Crystal, Symmetry, Functional, Predicted minimum direct energy gap [eV]
triclinic C19H15OP, "P-1, triclinic", ML-HSE06, 3.96
triclinic YHf3ScSi3N10, "P-1, triclinic", ML-r2SCAN, 2.36
triclinic C5H8O5Br2, "P-1, triclinic", ML-HSE06, 5.51
monoclinic HfSb2O3(TeO3), "C2/m, monoclinic", ML-r2SCAN, 2.26
monoclinic C13H8F2N4Se, "C2/c, monoclinic", ML-r2SCAN+rVV10, 1.96
monoclinic FeInRhO4, "P2_1/m, monoclinic", ML-HSE06, 1.80
NiSF6, R-3, ML-r2SCAN+U, 4.01
CsAcTiSe4, P21/m, ML-HSE06, 2.77
triclinic Tl2Mg2NiCl8, "P-1, triclinic", ML-r2SCAN+U+rVV10, 2.97
ScAlSe3, Pnma, ML-SCAN, 1.97
monoclinic Ca2AlSbO6, "P2_1/c, monoclinic", ML-HSE06, 5.32
triclinic AlRuO3, "P-1, triclinic", ML-r2SCAN, 0.37
monoclinic CsRbUTe4Pb, "P2/m, monoclinic", ML-r2SCAN+rVV10, 0.62
K3InBr4, I4/mmm, ML-r2SCAN+rVV10, 2.61
Mg3Al8Zn6P3N19, P21, ML-HSE06, 4.51
monoclinic Cd3Be2O5, "P2_1/c, monoclinic", ML-HSE06, 2.25
Rb6LaRhF12, Ima2, ML-HSE06, 4.21
rhombohedral LaCo(PO4)2, "R-3, rhombohedral", ML-r2SCAN+U, 1.98
K4RbBr5, Immm, ML-r2SCAN+rVV10, 4.99
monoclinic BiIrO3, "P2_1, monoclinic", ML-r2SCAN+rVV10, 0.88
monoclinic YGaAlN3, "Cc, monoclinic", ML-HSE06, 3.95
rhombohedral CrTi3Os2(PO4)6, "R3, rhombohedral", ML-HSE06, 1.36
triclinic Mg3BiN, "P-1, triclinic", ML-r2SCAN, 0.96
monoclinic K3CrBiMoO9, "P2_1/c, monoclinic", ML-r2SCAN+U+rVV10, 2.69
orthorhombic Sr2Sc2Si2S2O13, "P2_12_12_1, orthorhombic", ML-HSE06, 5.72
triclinic RbBaBiO4, "P1, triclinic", ML-HSE06, 2.92
monoclinic Sr6Sn4GeSe13, "C2, monoclinic", ML-r2SCAN+rVV10, 1.34
monoclinic LiNbO(OH)4, "P2_1, monoclinic", ML-r2SCAN, 4.46
K2H7P3O9, P-1, ML-HSE06, 8.20
tetragonal SbCuZnGeTe4, "I-4, tetragonal", ML-r2SCANh, 0.86
monoclinic Ga3Zr(PO4)4, "Pm, monoclinic", ML-HSE06, 1.86
rhombohedral Sr2TiPoO6, "R-3, rhombohedral", ML-r2SCAN, 2.37